A fitted model's guesses.

ML-r2SCAN+rVV10 with HSE06 band edges gives the cubic KCl(100)/rhombohedral Bi₂Te₃(0001) interface a valence offset (film less substrate) of -2.0 eV. ML-r2SCAN+rVV10 predicts that C₁₃H₁₄Cl₂N₄OIr (P2/c) has an estimated band gap of 1.1 eV. ML-r2SCAN with HSE06 band edges predicts that Zr₂Cu on AlGaN₂(10-10) (remark: this method failed a lab check) has an electron barrier of 1.5 eV. ML-r²SCAN predicts that the Pt–Al antisite pair in AlPtSn (P6₃mc) (charge: 0) has an energy to exchange two nearby atoms of 2.5 eV.